Formula; Symmetry; Case; Method; Remark; Result
WRh2ZnTa8; No. 223; -; ML-DFT-r2SCAN; -; plasma frequency ωp 3.1 eV
KTaO3/Pb0.5Sr0.5HfO3, coherently strained to (001)-oriented SrTiO3; -; -; an ML model of a dielectric-dependent hybrid + SOC; this method failed a lab check; Ev(first layer) - Ev(second layer) -1.2 eV
Ti(In) alloy at 550 K; -; -; ML-DFT-r2SCAN; -; grain boundary segregation free energy -0.2 eV
MgV5(021); No. 65; -; ML-r2SCAN+rVV10; -; vacuum work function 3.7 eV
MoY2O6; No. 121; -; ML-DFT-r2SCAN; -; average electron effective mass 3 m_e
CaPdSn; P-62m; -; ML-PBEsol + SOC; -; room-temperature resistivity 33 μΩ·cm
ZnHf2N; No. 63; -; ML-DFT-r2SCAN; -; room-temperature resistivity 51 μΩ·cm
In2BaSe4; No. 70; Mg at the In position (MgIn); ML-DFT-HSE06; further charges may be stable; acceptor ionization energy (0/-) 0.4 eV
ZnLi2GeS4(211); No. 121; -; ML-DFT-r2SCAN; -; ionization potential (IP) 6.0 eV
Hf2V4Ga3C3; C2/c; (001) surface; ML-DFT-r2SCAN; -; vacuum work function 4.0 eV
PtBaCa(102); No. 62; -; ML-DFT-r2SCAN; -; vacuum work function 2.4 eV
C2CuFeO6; C2/m; -; ML-DFT-HSE06; -; estimated bandgap 2.6 eV